At the ML-DFT-r2SCAN level, tantalum digermanide on top of InGaP2(001) shows an interfacial energy γ of 1.00 J m-2. According to ML-r2SCAN with HSE06 band edges, a Be_Li center in BeGeLi2O4 (No. 121) (defect formation energy minimized over growth conditions) (remark: further charges may be stable) has a formation energy with the Fermi level at midgap of 0.39 eV. According to ML-DFT-r2SCAN, the BaBi4Ir2(321) surface (No. 139) has an electron work function of 3.52 eV. At the ML-r2SCAN+rVV10 level, Ba2InS5Sc (No. 36) (T/K = 300) shows a phonon thermal conductivity of the isotopically pure crystal of 2.17 W/(m·K). At the ML-DFT-r2SCAN level, the La5Te7(110) surface (No. 12) shows an electron work function of 3.68 eV. According to ML-DFT-r2SCAN, Ba8Ge2Ir4O13 (No. 13) has a modulus of elasticity in shear of 43.4 GPa. According to ML-DFT-r2SCAN, Hf4Nb11Ge6N6 (P21/m) (remark: without LO-TO splitting) has a highest-frequency Γ mode without LO–TO splitting of 629 cm^-1. At the ML-DFT-r2SCAN level, the (001) surface of Li3Sb (Pmmn) shows a surface energy γ of 0.46 J m-2. According to ML-DFT-r2SCAN, the NPd–a-HfSiO4 interface (remark: a learned potential made the glass; this method failed a lab check) has an effective workfunction Φ_eff of 4.66 eV. According to ML-r2SCAN+rVV10, P-4m2 HgCdTe2(100) [zincblende (110)] on P42/mnm TiO2(110) (remark: this method failed a lab check) has a work of interfacial separation of 0.35 J m-2. At the ML-r2SCAN with HSE06 band edges level, copper dialuminide on top of Ga2AsP(001) (remark: this method failed a lab check) shows an electron Schottky barrier of 1.04 eV. At the ML model of a dielectric-dependent hybrid + spin-orbit coupling level, the silver antimonate/strontium zirconate heterojunction on a (001) BiIn0.75Lu0.25O3 substrate (remark: this method failed a lab check) shows a valence-band offset (AgSbO3 minus SrZrO3) of 1.02 eV. According to ML-r2SCAN+rVV10, amorphous S30Sn28Si23Hf19 oxide (remark: a learned potential made the glass) has a material density of 4.59 g/cm³. At the ML model of a learned potential level, amorphous Si52Y33Sc15 oxynitride with 23% N shows a mass density ρ_m of 3.73 g/cm³. At the ML-DFT-r2SCAN level, Nb3GaN (Pm-3m) shows a resistivity ρ at 300 K of 56 μΩ·cm. At the ML-DFT-r2SCAN level, As2LaNi3 (No. 12) shows an E_f of -0.74 eV atom⁻¹.